Surrogate-model predictions

ML-HSE06 gives a Cr interstitial defect adjacent to a F interstitial defect (Cr_i–F_i) in 4H-SiC an Eb (positive if bound) for Cr_i[+2] + F_i[+1] → (Cr_i–F_i)[+3] of 0.07 eV.
ML-predicted HSE06 gives W on the Hf site adjacent to a Fe interstitial defect (W_Hf–Fe_i) in ferroelectric orthorhombic HfO2 an Eb (positive if bound) for Fermi energy at mid-gap of 0.3 eV.